Estimates, from a fitted model

# ML-estimated Debye temperature [kelvin]; ML-estimated formation enthalpy [eV/at.]
B2Ru11 460 -0.06
ScPd2Al 280 -0.94
Eu2AlNi9 340 -0.29
Pt6W [Fm-3m] 260 -0.15
Ca2AsMo5 340 -0.16
Ba2LiInSn2 200 -0.64
La3Sn13Ni4 240 -0.49
NdAsIrO 280 -1.93